1. Au (P63/mmc), isolated Mn solute atom: ML-r2SCAN E_sol relative to the pure solute element -0.8 eV